Surrogate-model predictions

Within ML-estimated r2SCAN+rVV10, P63/mcm Nb5N6(10-10) on Pm-3m YMg(100) is found to have a work of separation of 4.4 J/m².
β-Ta2N(10-10) covered by monoclinic Ta2Te3(20-1) was studied in ML-estimated r2SCAN+rVV10, where its work of separation equals 1.5 J/m².
fcc Cu(111) covered by hexagonal TiB2(10-12) was studied in ML-estimated r2SCAN+rVV10, where its work of separation equals 3.3 J/m².
Within ML-estimated r2SCAN+rVV10, rhombohedral La2GeI2(0001) covered by tetragonal YSi2(001) (remark: this method failed a lab check: work of separation) is found to have a work of separation of 0.3 J/m².
P63/mmc Ti(0001) on P6322 BaAl2O4(0001) was studied in ML-estimated r2SCAN+rVV10 (remark: this method failed a lab check: work of separation), where its work of separation equals 2.6 J/m².
Within ML-estimated r2SCAN+rVV10, tetragonal ZnSnP2(110) covered by rhombohedral NaTmS2(10-14) is found to have a work of separation of 0.7 J/m².
the CuPd(110)/MgCO3(10−14) interface was studied in ML-estimated r2SCAN+rVV10 (remark: this method failed a lab check: a work of adhesion's change between two substrates), where its work of separation equals 0.6 J/m².
cubic Nb3Pt(111) covered by orthorhombic Pt3Ge2(001) was studied in ML-estimated r2SCAN+rVV10, where its work of separation equals 3.9 J/m².
Within ML-estimated r2SCAN+rVV10, pyrochlore Lu2Sn2O7(110) covered by cubic Li2Se(110) is found to have a work of separation of 0.8 J/m².
rhombohedral RbHoS2(11-20) covered by tetragonal SnO2(110) was studied in ML-estimated r2SCAN+rVV10, where its work of separation equals 1 J/m².
Within ML-estimated r2SCAN+rVV10, triclinic CaGe2O5(010) covered by tetragonal YSi2(001) (remark: this method failed a lab check: work of separation) is found to have a work of separation of 0.7 J/m².
Within ML-estimated r2SCAN+rVV10, cubic YPd3(111) covered by hexagonal Hf2S(0001) is found to have a work of separation of 3.8 J/m².
zircon-type YVO4(110) covered by rhombohedral Ni3C(01-12) was studied in ML-estimated r2SCAN+rVV10 (remark: this method failed a lab check: work of separation), where its work of separation equals 1.3 J/m².
tetragonal HfO2(001) covered by scheelite-type HfGeO4(001) was studied in ML-estimated r2SCAN+rVV10, where its work of separation equals 3.7 J/m².
Within ML-estimated r2SCAN+rVV10, Pt(111) on BeAl2O4(100) (olivine structure) (remark: this method failed a lab check: a work of adhesion's change between two substrates) is found to have a work of separation of 1.5 J/m².
Within ML-estimated r2SCAN+rVV10, trigonal GaPO4(10-10) covered by tetragonal Mo5Si3(101) (remark: this method failed a lab check: work of separation) is found to have a work of separation of 1.7 J/m².